Neural-network predictions for known or invented materials:

With ML-PBEsol, we obtain for Sc₂AlAs (Cmcm, No. 63) an estimated band gap Eg of 0.00 eV. With ML-r²SCAN, we obtain for CoMnPd₁₄ (P4mm, No. 99) an estimated band gap Eg of 0.00 eV. Calculations on HoZrTiNiAu (P3̄m1, No. 164) with ML-r²SCAN (remark: 4f levels left out) yield an estimated band gap Eg of 0.00 eV. With ML-r²SCAN, we obtain for Ru₂IrO₆ (Pbcn, No. 60) an estimated band gap Eg of 0.00 eV. Calculations on YCuAl₄Ge₂ (R3̄m, No. 166) with ML-r²SCAN yield an estimated band gap Eg of 0.00 eV. Calculations on Ga₃Ir₃AuS₂Cl₂₀ (P4̄n2, No. 118) with ML-r2SCAN+rVV10 yield an estimated band gap Eg of 0.17 eV. Calculations on Hf₂ReRh (Fm3̄m, No. 225) with ML-r²SCAN yield an estimated band gap Eg of 0.00 eV. Calculations on Y₄STeSe₂ (P2/m, No. 10) with ML-r2SCAN+rVV10 yield an estimated band gap Eg of 0.00 eV.